ML-HSE06 gives Ca-site Li (Li_Ca) in grossite (calcium dialuminate) (remark: further charges may be stable) an acceptor ionization energy (0/1-) of 0.67 eV.
ML-HSE06+SOC predicts that In0.25Al0.75As0.75P0.25/AlAs0.5Sb0.5 on GaAs0.375P0.625(110) (remark: this method failed a lab check) has a conduction band discontinuity ΔEc (positive if higher in AlAs0.5Sb0.5) of -0.15 eV.
ML-HSE06 with spin-orbit coupling where it matters, averaged at 300 K, over all directions predicts that the scandium aluminum zinc sulfide Sc3Al3Zn7S16 [Cmm2, no. 35] has an average hole effective mass (HSE06) of 1.33 mₑ.
ML-r2SCAN+rVV10 with HSE06 band edges predicts that CuAu(101) in contact with NaTaO3(010) has a ΦBn of 0.88 eV.
ML-r2SCAN+rVV10 gives Os(0001) on Si2N2O(110) (sinoite structure) (remark: this method failed a lab check) a work of separation W_sep of 2.12 J m-2.
ML-r2SCAN+rVV10 predicts that B4 Bi1 Ti5 [P3m1, no. 156] has a bulk modulus B of 160 GPa.
ML-r2SCAN+rVV10 gives ordered Hf0.5Ti0.5P2 [C2/m, no. 12] a bulk modulus B of 127 GPa.
ML-r2SCAN predicts that a (112) slab of erbium palladium silicide ErPd2Si2 [P4/nmm, no. 129] has a surface formation energy of 1.34 J m-2.
ML-r2SCAN predicts that amorphous Si43Y31Al26 oxide (remark: a learned potential made the glass) has an estimated electronic gap counting tail states of 4.61 eV.
ML-r2SCAN predicts that intermetallic U4CoGa12 [Im-3m, no. 229] has a ΔHf of -0.40 eV atom⁻¹.
ML-r2SCAN+rVV10 predicts that Pd(111) on ZnF2(100) (rutile structure) (remark: this method failed a lab check) has a work of separation W_sep of 0.59 J m-2.
ML-PBEsol gives the lanthanum indium germanide La3InGe [Fmmm, no. 69] a resistivity ρ at 300 K of 161 micro-ohm cm.
ML-r2SCAN with hybrid band edges gives amorphous Al0.8Si0.2O1.6 on monolayer WS2 (remark: a learned potential made the glass; this method failed a lab check) a conduction band offset (barrier for electrons) of 1.89 eV.
ML-r2SCAN+rVV10 predicts that intermetallic Ca4Ag3Zn [Pmm2, no. 25] has a bulk modulus B of 38.7 GPa.
ML-r2SCAN+rVV10 predicts that tetragonal CuAu(101) on a rhombohedral Th3N4(0001) substrate (remark: this method failed a lab check) has a work of separation W_sep of 1.39 J m-2.
ML-r2SCAN predicts that glassy Ge24Te48Se28 (remark: a learned potential made the glass) has a low-frequency dielectric constant of 17.2.
ML-r2SCAN+rVV10 predicts that the (010) surface of Cs2KLuSb2 [Ibam] has an ionization energy of 2.12 eV.
ML-r2SCAN+rVV10 predicts that amorphous In16Sb11Te73 (remark: a learned potential made the glass) has a formation energy per atom (E_form) of -0.09 eV atom⁻¹.
ML-r2SCAN+D3 gives glassy Sb35Ge15Si14S36 (remark: a learned potential made the glass) an estimated electronic band gap ignoring tail states of 1.40 eV.
ML-r2SCAN with HSE06 band edges predicts that vanadium-site Mo (Mo_V) in gurimite (barium orthovanadate) (remark: further charges may be stable) has a (1+/0) CTL above the VBM of 4.39 eV.
ML-r2SCAN+rVV10 with HSE06 band edges predicts that P21/m TiS3(001) on R-3m CaGa2As2(10-14) has a valence band discontinuity ΔEv (positive if higher in TiS3) of -1.23 eV.
ML-r2SCAN+rVV10 predicts that C8H9NO3 [C2/c, no. 15] has a me* of 4.9 mₑ.
ML-r2SCAN predicts that a film of largely disordered Mo3La on Al2O3 (remark: a learned potential made the glass; this method failed a lab check) has an EWF of 3.44 eV.
ML-HSE06 gives RbCe3Tl2Se4S4 [P-62m] an estimated band gap of 0.04 eV.